compound & space group & theory & spacing of the two lowest CBs [eV] \\
\hline
C13H9ClF3N & P2_1/m & ML-r2SCAN+rVV10 & 0.0 \\
ordered BeZnSi1.5Sn0.5P4 & P-1 & ML-r2SCAN & 0.1 \\
AuInLa2Te5 & Cmc2_1 & ML-r2SCAN+rVV10 & 0.3 \\
B6Be4O12Se & I-43m & ML-r2SCAN & 0.4 \\
CsP7Rb8Zn & I-4 & ML-r2SCAN+rVV10 & 0.2 \\
K2Na3SiP3 & Pnma & ML-r2SCAN+rVV10 & 0.0 \\
KCaF4 & I4/mcm & ML-r2SCAN & 0.1 \\
Br3InKLi & P2_1/m & ML-r2SCAN+rVV10 & 0.3 \\
Rb2Sn2SbP & P3m1 & ML-r2SCAN+rVV10 & 0.7 \\
Tl6AuH3Cl2 & C2/m & ML-r2SCAN+rVV10 & 0.6 \\
C26H22Cl2V2O4 & P-1 & ML-r2SCAN+rVV10 & 0.1 \\
C8H18Br4Si2 & I4/mmm & ML-r2SCAN+rVV10 & 0.2 \\
P15H13ClN4O & P-1 & ML-r2SCAN+rVV10 & 0.1 \\
K3Mg5Be4Ag3F24 & Imma & ML-r2SCAN & 1.5 \\
KNaAl2Br8 & R-3 & ML-r2SCAN+rVV10 & 1.0 \\
C6H14Br4Ru2Pd & P2/c & ML-r2SCAN+rVV10 & 0.0 \\
Ba5N6Sn2 & Pbam & ML-r2SCAN+rVV10 & 0.4 \\
ordered Ca3As1.5P0.5 & P2_1/c & ML-r2SCAN+rVV10 & 0.2 \\
K2Mg2Mo3O12 & P2_13 & ML-r2SCAN & 0.0 \\
Ba10Cl5Cs5S12Se8Sn5 & P1 & ML-r2SCAN+rVV10 & 0.1 \\
BrClF4Rb2Tl4 & P4_2/nnm & ML-r2SCAN+rVV10 & 0.2 \\
CrInS3 & P2_1/m & ML-r2SCAN+rVV10 & 0.2 \\
ClO4VZr & C2/m & ML-r2SCAN & 0.3 \\
C2H14N2Y2O16Se4 & P2_1/c & ML-r2SCAN+rVV10 & 0.0 \\
F5PbRb & Imma & ML-r2SCAN & 1.9 \\
SrS2F10 & C2/c & ML-r2SCAN+rVV10 & 0.0 \\
CsNa2O4RbZr & Ima2 & ML-r2SCAN & 1.3 \\
Ba4F10Hg & I4/m & ML-r2SCAN & 3.1 \\
Rb2SeO3 & P-3m1 & ML-r2SCAN & 0.4 \\
K2MgSiTe4 & I-42m & ML-r2SCAN+rVV10 & 2.1 \\
Br16Mo4SSe3 & P-1 & ML-r2SCAN+U+rVV10 & 0.0 \\
Cs4Ag2AsP & Amm2 & ML-r2SCAN+rVV10 & 0.3 \\